Values estimated by a neural network for known or invented materials (not calculations)

We ran ML-DFT-r2SCAN on CaRh2V3 [#63] and found that its Js is 0.008 T.